Output of a DFT surrogate (not calculations):

We ran ML-r²SCAN+rVV10 on Fddd Sc2Te3(001) on P63/mmc WSe2(0001) (remark: this method failed a lab check) and found that its work of interfacial separation is 0.3 J/m^2.